# Values estimated by a neural network for possibly hypothetical materials (not simulated directly)

Q: What does ML-r2SCAN+rVV10 give for the Hf₃Te₂(001) (I4/mmm)/Cu₃Au(111) (Pm3̄m) interface (remark: this method failed a lab check)?
A: The work of separation per unit area is 0.9 J m⁻².

Q: What does ML-r2SCAN+rVV10 give for the Be₂C(111) (Fm3̄m)/AgInS₂(101) (I4̄2d) interface (remark: this method failed a lab check)?
A: The work of separation per unit area is 0.7 J m⁻².